Estimates, from a fitted model

Table. ML-estimated fundamental band gap [electron volts].
LaNi2O5 0.57
BiPdPO6 1.84
Li2Ho2RuS6 1.01
BaFeO2 1.71
BaPS4Tl 3.04
Ge0.89Si0.11O2 5.17
PrSi6N9 4.34
Cu2Sr(AuS2)2 1.11
H5SnCI2.29N2Br0.71 1.74
CsEr2PS7 2.96
IBr3 1.80
CsGd3Zn2B6O16 5.42
Bi2Se2.7S0.3 0.42
orthorhombic Li2CdGeSe4 (Pna2_1) 2.31
Ta0.3Nb0.7Te4I 0.51
Rb4Li2V2TcCl15 2.07
La4GaSbO9 3.91
Y2Tl2CeS7 1.68
Na12H4I2Se4O2F2 (P-1) 3.46
Cs2.98Rb0.02O 1.94
BaSnCu2O4 1.91
NdB7BrO18 3.51
Na2CdGeS4 2.93
BaCuSi0.3Se0.7S4 2.06
Yb2BaS4 2.43
K2Gd4Ag4O9 3.00
Y3InSi0.355Ge0.145Se7 1.84
TiSn0.95Nb0.05O3 1.86
NaCr3Sn2O6 1.63
ZnGa0.2Al1.8O4 6.19
CsKLa2Se4 3.11
DyTlCrPO7 2.51